Neither calculated nor measured, every value below is a machine-learned model's estimate of what the named method would find. Some random noise has been added.

The surrogate HSE06 data give the interstitial trapping energy for one Cu atom in an interstitial position bound to a monovacancy with four Mg substituted in its first shell in Si (remark: all defects neutral) as 2.1 eV.
Checked the surrogate r2SCAN best-site segregation energy (interface minus semiconductor interior) for an interface between Hf₂Cu (relaxed from COD 1524980) and SiGe (110) containing interstitial Mn (remark: an idealized interface) and got -2.0 eV.
The binding energy (neutral pair from neutral constituents, positive if bound) obtained with surrogate HSE06 for interstitial vanadium complexed with a Te-on-O substitution in baddeleyite (ZrO₂) is -0.3 eV.
Note on a vacancy–copper defect pair (Va_Hf–Cu_i) in ordered Hf0.5Zr0.5O2 (Pc, long-range-ordered alloy): pairing energy (positive means attraction) for neutral defects with surrogate HSE06 is 7.7 eV.
